{"formula": "VReTe2S12", "sg": "P21", "xc": "ML-r2SCAN+rVV10", "predicted VBM–CBM gap [eV]": 1.04}
{"formula": "CsO4", "sg": "P4/mbm, No. 127", "xc": "ML-r2SCAN", "me* [m0]": 8.0}
{"formula": "WS2(0001)/SeO2(100)", "xc": "ML-r2SCAN+rVV10 with HSE06 band edges", "valence band offset Ev(WS2) − Ev(SeO2) [eV]": 3.95}
{"formula": "As5MoTi2 (100) surface", "sg": "C2/m, No. 12", "xc": "ML-r2SCAN", "WF [eV]": 4.90}
{"formula": "Pd4AgTe", "sg": "P21/m", "case": "(201) surface", "xc": "ML-r2SCAN+rVV10", "WF [eV]": 4.82}
{"formula": "C2H2InF5O2", "sg": "P2_1/c, No. 14", "xc": "ML-r2SCAN+rVV10", "compression modulus [GPa]": 27.1}
{"formula": "LaRbS4", "sg": "P4/nbm, No. 125", "xc": "ML-r2SCAN", "predicted VBM–CBM gap [eV]": 1.68}
{"formula": "CNb10Si6", "sg": "P-31m, No. 162", "xc": "ML-r2SCAN", "ΔHf [eV atom⁻¹]": -0.73}
{"formula": "CaF4RbTl", "sg": "I4mm, No. 107", "xc": "ML-r2SCAN0", "ΔHf [eV atom⁻¹]": -3.18}
{"formula": "P6/mmm YSi2(10-11) on I-42m Cu2CdGeSe4(001)", "xc": "ML-r2SCAN+rVV10", "remark": "this method failed a lab check", "work of separation W_sep [J m-2]": 0.83}
{"formula": "Co3Ge3Li2Na", "sg": "P4/nmm, No. 129", "xc": "ML-PBEsol", "rigidity modulus [GPa]": 34.0}
{"formula": "Zn20Zr2Si18AsN39", "sg": "P1", "xc": "ML-r2SCAN", "ε_elec from r2SCAN": 5.34}